# Estimates from a network trained on simulations for possibly hypothetical materials

## tetragonal CaCdFSb in P4/nmm, no. 129, (101) surface plane, from the bulk band edges
ML-r2SCAN+rVV10 results
ionization energy: 3.72 eV

## orthorhombic AgBSe3Zn in I2_12_12_1, no. 24, (010) surface plane, from the bulk band edges
ML-HSE results
ionization energy: 5.87 eV